{"compound": "ZnNi₅Ag₁₂Ir", "space_group": "No. 191", "method": "ML-r2SCAN", "ωp [eV]": 4.37}
{"compound": "Cu₂Ag₁₂AuF₃", "space_group": "No. 47", "method": "ML-r2SCAN", "rigidity modulus [GPa]": 25.8}
{"compound": "Pm-3m LaCd(100) on P-3m1 BaMg2P2(0001)", "method": "ML-r2SCAN+rVV10 with HSE06 band edges", "remark": "this method failed a lab check", "electron injection barrier [eV]": 0.09}
{"compound": "Rh₂NiSb", "space_group": "No. 59", "method": "ML-r2SCAN", "bulk elastic modulus [GPa]": 204}
{"compound": "Sc₇Al₂InO₂", "space_group": "No. 139", "method": "ML-r2SCAN", "bulk elastic modulus [GPa]": 94}
{"compound": "amorphous Ge–Al–Si–O (18.5 at.% Ge, 9.8 at.% Al, 6.6 at.% Si and 65 at.% O)", "method": "ML-r2SCAN with HSE06's shift", "remark": "a learned potential made the glass; this method failed a lab check", "predicted Tauc gap [eV]": 4.84}
{"compound": "amorphous Hf–In–Sn–O (13 at.% Hf, 11.3 at.% In, 10.9 at.% Sn and 64.8 at.% O)", "method": "ML-r2SCAN+rVV10", "remark": "a learned potential made the glass", "formation energy [eV per atom]": -2.51}
{"compound": "Ba₃CdIn₄Cu₃AgSe₁₂", "space_group": "No. 63", "system": "neutral copper vacancy (V_Cu), at the Cu-rich extreme", "method": "ML-r2SCAN", "formation energy [eV]": 0.40}